# Learned estimates of DFT results for materials that may not exist (not calculations)

ML-r2SCAN gives a-HfO2 with a PtSr overlayer, interfacial oxygen 4.5 nm⁻² (remark: a learned potential made the glass) an unrelaxed work of separation of 2.9 J m-2. ML-HSE06 predicts that MnTi2O6 (C2/m) has a high-frequency dielectric constant of 6.4. ML-r2SCAN gives BaTh(CN2)3 (R3, no. 146) an effective mass of electrons of 1.6 m₀. ML-r2SCAN predicts that a (11-20)-oriented surface of Na3FeSc2Ir2O9 (R3m, no. 160) has a surface energy σ of 1.4 J m-2. ML-r²SCAN+rVV10 gives glassy Si0.57B0.23Al0.2O1.785 (remark: a learned potential made the glass) an elastic modulus (E) of 60 GPa. ML-r²SCAN+rVV10 gives TlAlSe2 (I4/mcm, no. 140) an effective mass of electrons of 0.3 m₀. ML-r²SCAN+rVV10 predicts that Ag3SbPo2 (I4/mmm, no. 139) has a bulk modulus K of 63 GPa. ML-r2SCAN gives a-SiO2 with a Ta3Al overlayer (remark: a learned potential made the glass; this method failed a lab check) a WF_eff of 4.0 eV. ML-HSE06 + spin-orbit coupling predicts that ZnO/Al0.25Ga0.75N, strained to GaN (0001) (remark: this method failed a lab check) has a valence-band edge of ZnO above that of Al0.25Ga0.75N of 0.3 eV. ML-r²SCAN+rVV10 gives glassy In0.89Ge0.06La0.05O1.53 (remark: a learned potential made the glass) a per-atom formation energy of -1.9 eV/atom. ML-r2SCAN predicts that melt-quenched amorphous Fe0.61Hf0.09B0.3 (remark: a learned potential made the glass) has a gravimetric density of 8.4 g/cm³. ML-HSE06 gives MgMnScS4 (Fmm2, no. 42) a high-frequency dielectric constant of 7.1. ML-r2SCAN predicts that K2RbMg4H11 (P-1, no. 2) (remark: without LO-TO splitting) has a highest Γ-point phonon frequency of 1434 1/cm. ML-r²SCAN+rVV10 gives the (001) surface of CsCrS4 (P4/nbm) an ionization energy of 2.7 eV. ML-r2SCAN predicts that thallium in nickel at 400 K has a grain-boundary segregation free energy ΔG_seg of -1.0 eV. ML-HSE06 predicts that SrGa2Te4 (Fddd) has an estimated energy band gap of 1.5 eV. ML-r²SCAN+rVV10 predicts that amorphous B56Mg44 oxide (remark: a learned potential made the glass) has a gravimetric density of 2.5 g/cm³. ML-HSE06 predicts that NaThSn3Te3Se6 (C2/m) has an estimated energy band gap of 0.1 eV. ML-r²SCAN+rVV10 with HSE06 band edges gives Zn(0001) on Nb2O5(100) (B-type pentoxide structure) an n-type SBH of 0.3 eV. ML-r²SCAN+rVV10 with HSE06 band edges predicts that the In(101)–cuprite-type Cu2O(111) interface has an n-type SBH of 0.9 eV. ML-r²SCAN+rVV10 with HSE06 band edges predicts that the Ru(0001)–Mg-terminated cubic perovskite-type KMgF3(001) interface has an n-type SBH of 4.7 eV. ML-r2SCAN predicts that GaTaPtIn (P-6m2, no. 187) has a bulk modulus K of 153 GPa. ML-r2SCAN gives ZnGa7PdSe10S2 (Amm2, no. 38) a bulk modulus K of 33 GPa. ML-r²SCAN+rVV10 gives Cd3(CO3)(SeO3)(OH)2 (Pnma, no. 62) an effective mass of electrons of 0.7 m₀.